# Neural-network predictions

K/c-BN(001) interface | ML-r²SCAN | interfacial energy 4.19 J/m²
ZrGe/InAlP2(001) interface | ML-r²SCAN | interfacial energy 0.22 J/m²
LaZn5/CdZnTe2(001) interface | ML-r²SCAN | interfacial energy -0.03 J/m²
VIr3/AlGaN2(0001) interface | ML-r²SCAN | interfacial energy 1.95 J/m²
CuAl/H-terminated diamond(100) interface | ML-r²SCAN | interfacial energy 1.64 J/m²
Pt2Te3/3C-SiC(110) interface | ML-r²SCAN | interfacial energy 1.74 J/m²
Hf2Au/ZnO(10-10) interface | ML-r²SCAN | interfacial energy -3.72 J/m²
FeSn/4H-SiC(0001) interface | ML-r²SCAN | interfacial energy 2.22 J/m²
BeCo/AlGaAs2(001) interface | ML-r²SCAN | interfacial energy 1.20 J/m²
LaPd3/BP(001) interface | ML-r²SCAN | interfacial energy 0.45 J/m²
Zr3Si2/GaN(10-10) interface | ML-r²SCAN | interfacial energy 0.58 J/m²
WB/β-Ga2O3(100) interface | ML-r²SCAN | interfacial energy 2.37 J/m²